Estimated by a model fitted to DFT

compound, symmetry, case, functional, remark, result
HfZrO4, Pc, "Cu_Zr-V_Zr pair, an ordered alloy", ML-estimated HSE06, shallow levels aren't counted, E(-6/-7) − E_VBM 3.75 eV
alpha-Al2O3, R-3c, chlorine substituting for oxygen next to substitutional lutetium on the aluminum sublattice, ML-predicted HSE06, shallow levels aren't counted, ε(+2/+1) referenced to the valence band edge 0.28 eV
monoclinic HfO2, P21/c, "substitutional Al on the Hf sublattice next to an extra, interstitial Mn atom", surrogate HSE06, shallow levels aren't counted, thermodynamic +4/+3 level above the valence band 0.7 eV
zinc-blende ZnTe, -, Cd_Zn-N_i pair, surrogate HSE06, shallow levels aren't counted, 0/-1 level relative to the VBM 0.54 eV
wurtzite AlN, P63mc, one Ga atom in place of a host Al atom with an interstitial Fe atom as its nearest neighbour, estimated HSE06, shallow levels aren't counted, transition level above valence band (+2/+1) 1.21 eV
wurtzite GaN, -, substitutional Sc on the Ga site immediately neighbouring W substituting for Ga, ML-HSE06, shallow levels aren't counted, +3/+2 level relative to the VBM 1.21 eV
c-In2O3, -, Hf_In-S_O pair, ML-predicted HSE06, shallow levels aren't counted, thermodynamic +3/+1 level above the valence band 1.25 eV
4H-SiC, -, complex of a C_i interstitial and a Li atom at an interstitial site, ML-predicted HSE06, shallow levels aren't counted, transition level above valence band (0/-1) 2.01 eV